Estimated by a model fitted to DFT

estimated HSE06 gives a nearest-neighbor pair of Zn in place of one Hf atom and N at an O site in HfZrO4 (Pc) (an ordered alloy) (remark: shallow levels aren't counted) a transition level above valence band (-1/-3) of 2.55 eV. surrogate HSE06 gives As on In's site next to Se on P's site in zinc-blende InP a pair binding energy (As_In(+1) + Se_P(+1) → As_In–Se_P(+2)) of -0.3 eV. estimated HSE06 predicts that Nb on Ti's site next to Si on O's site in anatase TiO2 (I41/amd) (remark: shallow levels aren't counted) has a depth of the +7/+5 level below the CBM of 1.4 eV. ML-HSE06 gives the Sn_Si-K_i complex in α-quartz SiO2 (P3221) (remark: shallow levels aren't counted) a location of ε(+1/-1) above the valence band edge of 4.98 eV. ML-predicted HSE06 predicts that substitutional Li on the Ga site immediately neighbouring a single Ga vacancy in wurtzite GaN has a binding energy of the -3 complex of -0.49 eV. ML-estimated HSE06 gives Se on As's site next to Si on As's site in cubic BAs (F-43m) a binding energy (Fermi level at the conduction band's bottom) of 0.36 eV. ML-estimated HSE06 predicts that the Cd-on-Si substitution directly beside substitutional O on the N site in β-Si3N4 has a E_B (neutral) of 5.11 eV. ML-HSE06 gives the Fe_W-Re_W pair in bulk 2H-WS2 a binding energy evaluated at mid-gap of 0.67 eV.